Surrogate-model predictions

- hexagonal AlN (11-20) on an orthorhombic FeP$_2$ (001) substrate: surrogate r²SCAN+rVV10 interface separation energy 2.46 J m-2
- Nb (110) bonded to MoB$_2$ (10−14): surrogate r²SCAN+rVV10 (remark: this method has passed no lab check, and failed one on pairs that react) work of interfacial separation per unit area 5.09 J m-2